These calculated values have been blurred a little, so none is exact.

The approximate r2SCAN+rVV10 with HSE06 band edges number for the hole barrier from the lower sheet into the upper of MoSSe on Mo0.5W0.5S2 (remark: this method failed a lab check: barrier for holes) is -0.79 eV.
The hole barrier from the lower sheet into the upper obtained with approximate r2SCAN+rVV10 with HSE06 band edges for MoSSe/W0.25Mo0.75Te2 bilayer (remark: this method failed a lab check: barrier for holes) is 0.8 eV.
Modelling SiH/MoS2 bilayer (remark: this method failed a lab check: barrier for holes) with approximate r2SCAN+rVV10 with HSE06 band edges, one finds that the hole barrier from the lower sheet into the upper is -0.62 eV.
Entry for WSi2N4/WSeS bilayer (remark: this method failed a lab check: barrier for holes): approximate r2SCAN+rVV10 with HSE06 band edges hole barrier from the lower sheet into the upper = -0.28 eV.
The approximate r2SCAN+rVV10 with HSE06 band edges hole barrier from the lower sheet into the upper for HfSSe/WSe2 bilayer (remark: this method failed a lab check: barrier for holes) is 1.0 eV.
For BN/BiOCl bilayer (remark: this method failed a lab check: barrier for holes), the hole barrier from the lower sheet into the upper expected from approximate r2SCAN+rVV10 with HSE06 band edges is -1.8 eV.
